A machine-learned model estimated all of the following values to approximate the stated functional; they are not calculations or measurements. Some random noise has been added.

We report the estimated r2SCAN segregation energy per dopant atom for the vanadium digermanide/germanium (110) heterointerface hosting an interstitial tantalum atom (remark: an idealized interface) as -3.1 eV.
The estimated HSE06 result for the pairing energy for neutral pair from neutral constituents (energy released on pairing) of Au on Al's site next to interstitial Cl in wurtzite AlN (P63mc) is 2.1 eV.
The best-site segregation energy (interface minus semiconductor interior) obtained with estimated r2SCAN for the Te_Si substitutional defect at an interface site in the NiGa/silicon (111) stack (remark: an idealized interface) is -1.18 eV.
Note on C on O's site next to N on O's site in rutile TiO2 (P42/mnm): binding energy Eb for neutral defects (positive if bound) with estimated HSE06 is 1.9 eV.
The estimated HSE06 association energy (neutral pair from neutral constituents, isolated defects minus complex) for the La_{Cu}–Ba_{Cu} center in cuprite Cu2O is 0.87 eV.
With estimated r2SCAN, the segregation energy per atom (most stable interface position minus a position inside the semiconductor) for an interstitial aluminum atom located at the silicon (111)/zirconium monogermanide (FeB type) boundary (remark: an idealized interface) is -2.16 eV.
In this work, the total binding energy (energy released on assembling the neutral cluster from isolated neutral defects) for the vacancy-centred InSi3V cluster in α-Ge at the estimated HSE06 level is 1.40 eV.
The estimated HSE06 prediction for the capture energy (drop in energy on adding one neutral interstitial to the neutral cluster) of a vacancy with four Al on neighbouring lattice sites in Si-I with a single tungsten interstitial attached is about 2.3 eV.
Based on estimated r2SCAN, the bulk-to-interface transfer energy (dopant energy at the best interface site minus that in the semiconductor) for interstitial iron where Rh₂Ge meets germanium (111) (remark: an idealized interface) is estimated at about -2.15 eV.
Property: pairing energy (neutral pair from neutral constituents, positive = bound); system: Cu on Ge's site next to Se on Ge's site in zinc-blende SiGe (F-43m, an ordered alloy); estimated HSE06 value: about 1.0 eV.
Estimated HSE06 E_bind for neutral pair from neutral constituents (energy cost of separating the pair) for Ge on Ga's site next to Ta on Ga's site in wurtzite GaN (P63mc): 0.2 eV.
If you need the binding energy (positive if they attract) (between neutral defects) for a P–P defect pair (P<sub>O</sub>–P<sub>O</sub>) in ZnO, estimated HSE06 gives about 1.09 eV.
[estimated HSE06] The pair binding energy for neutral pair from neutral constituents (> 0 is attractive) for In on Si's site next to interstitial O in 3C-SiC (F-43m) is 0.75 eV.
In the case of molybdenum dioxide (100) covered first with 11.0 nitrogen atoms per square nanometre and then with tin (100) (remark: this method has passed no lab check, and failed one on pairs that react), the relaxed interfacial work of separation from estimated r²SCAN+rVV10 is 0.5 J/m^2.
The entry for gold (111) on lithium tantalate (101̄0) with phosphorus at an areal density of 9.9 nm^-2 trapped beneath the film (remark: this method failed a lab check: a work of adhesion's change between two substrates) records the estimated r²SCAN+rVV10 relaxed separation energy per unit area as about 0.9 J/m^2.
The estimated r2SCAN value of the interface segregation energy (lowest-energy interface site minus semiconductor bulk site) for the copper interstitial sitting between the cobalt disilicide film and the silicon (110) surface (remark: an idealized interface) is -1.04 eV.
If estimated r2SCAN is used for niobium at an interstitial site where rhodium meets silicon (111) (remark: an idealized interface), the resulting best-site segregation energy is -2.6 eV.
